# Approximate values from a learned model for known or invented materials

Calculations on Ga2AmB6O12 (space group R-3) with ML-r²SCAN yield an effective hole mass of 21.8 m₀.

Calculations on Y₂Co₃ (space group Cmce) with ML-r²SCAN (remark: without LO-TO splitting) yield a top zone-centre optical mode of 260 cm^-1.

With ML-r2SCAN+D3, we obtain for a-Ge₀.₂₇As₀.₂₃Se₀.₅ (remark: a learned potential made the glass) an estimated band gap excluding tail states of 1.52 eV.

Calculations on the (001) surface of BeSi7As10 (space group C2/m) with ML-r²SCAN yield an ionization energy of 5.24 eV.

With ML-r²SCAN, we obtain for LaAlCoP2 (space group P63mc) a bulk modulus of 101 GPa.

Calculations on BiNiO₂Cl (space group P4mm) with ML-r2SCAN+D4 yield a bulk modulus of 72 GPa.

With ML-r²SCAN, we obtain for NbMo₂Al (space group Cmmm) a bulk modulus of 204 GPa.

With ML-r2SCAN with HSE06 band edges, we obtain for HfB2 on β-Ga2O3(010) (remark: this method failed a lab check) an n-type Schottky barrier of 0.33 eV.